# Machine-learning estimates for materials that may not exist

| formula | method | remark | result |
|---|---|---|---|
| interface of In0.625Al0.375As0.5P0.5 with InAs1−xPx (x = 0.375) on Ge(110) | ML-HSE06+SOC | this method failed a lab check | conduction band offset (InAs0.625P0.375 relative to In0.625Al0.375As0.5P0.5) -0.51 eV |
| interface of Zn0.9375Cd0.0625S0.375Te0.625 with InxAl1−xAs (x = 0.25) on GaSb(110) | ML-HSE06+SOC | this method failed a lab check | conduction band offset (In0.25Al0.75As relative to Zn0.9375Cd0.0625S0.375Te0.625) -0.03 eV |
| interface of Hg0.0625Zn0.9375S0.875Se0.125 with Ge on InP(001) | ML-HSE06+SOC | this method failed a lab check | conduction band offset (Ge relative to Hg0.0625Zn0.9375S0.875Se0.125) -0.26 eV |
| interface of AlxGa1−xAs (x = 0.4375) with InxGa1−xAs (x = 0.6875) on InP(001) | ML-HSE06+SOC | this method failed a lab check | conduction band offset (In0.6875Ga0.3125As relative to Al0.4375Ga0.5625As) -0.76 eV |
| interface of In0.625Al0.1875Ga0.1875As with GaAs1−xPx (x = 0.25) on GaAs(001) | ML-HSE06+SOC | this method failed a lab check | conduction band offset (GaAs0.75P0.25 relative to In0.625Al0.1875Ga0.1875As) 0.40 eV |
| interface of GaP with InxAl1−xP (x = 0.25) on Ge(110) | ML-HSE06+SOC | this method failed a lab check | conduction band offset (In0.25Al0.75P relative to GaP) -0.10 eV |
| interface of In0.75Al0.1875Ga0.0625P with In0.0625Al0.5625Ga0.375As0.4375Sb0.5625 on InP(001) | ML-HSE06+SOC | this method failed a lab check | conduction band offset (In0.0625Al0.5625Ga0.375As0.4375Sb0.5625 relative to In0.75Al0.1875Ga0.0625P) 0.49 eV |
| GaAs/In0.625Al0.375As0.875Sb0.125 on GaSb(001) | ML-HSE06+SOC | this method failed a lab check | conduction band offset (In0.625Al0.375As0.875Sb0.125 relative to GaAs) 0.28 eV |
| interface of InxAl1−xAs (x = 0.875) with In0.625Al0.375P0.6875Sb0.3125 on InP(001) | ML-HSE06+SOC | this method failed a lab check | conduction band offset (In0.625Al0.375P0.6875Sb0.3125 relative to In0.875Al0.125As) 0.76 eV |
| interface of AlSb with GaAs1−xSbx (x = 0.875) on GaSb(110) | ML-HSE06+SOC | this method failed a lab check | conduction band offset (GaAs0.125Sb0.875 relative to AlSb) -0.63 eV |
| interface of AlxGa1−xP (x = 0.8125) with GaP on In0.25Al0.75P(001) | ML-HSE06+SOC | this method failed a lab check | conduction band offset (GaP relative to Al0.8125Ga0.1875P) 0.32 eV |
| interface of Cd0.9375Mg0.0625S0.0625Se0.9375 with InxAl1−xAs (x = 0.125) on InP(001) | ML-HSE06+SOC | this method failed a lab check | conduction band offset (In0.125Al0.875As relative to Cd0.9375Mg0.0625S0.0625Se0.9375) 0.84 eV |
| interface of GaAs with ZnTe on InAs(001) | ML-HSE06+SOC | this method failed a lab check | conduction band offset (ZnTe relative to GaAs) 1.31 eV |
| interface of In0.625Al0.375As0.375P0.625 with Zn0.75Mg0.25S0.5625Se0.4375 on GaAs(001) | ML-HSE06+SOC | this method failed a lab check | conduction band offset (Zn0.75Mg0.25S0.5625Se0.4375 relative to In0.625Al0.375As0.375P0.625) 0.01 eV |
| interface of AlAs1−xPx (x = 0.1875) with Al0.5Ga0.5As0.1875P0.8125 on GaP(001) | ML-HSE06+SOC | this method failed a lab check | conduction band offset (Al0.5Ga0.5As0.1875P0.8125 relative to AlAs0.8125P0.1875) 0.24 eV |
| Hg0.25Cd0.6875Mg0.0625Te/Hg0.125Cd0.875Te on InAs0.1875Sb0.8125(001) | ML-HSE06+SOC | this method failed a lab check | conduction band offset (Hg0.125Cd0.875Te relative to Hg0.25Cd0.6875Mg0.0625Te) 0.11 eV |